ML-r²SCAN+rVV10 gives silver (111)/Sb2TeSe2 (0001) (remark: this method failed a lab check) a W_sep of 0.71 J/m2.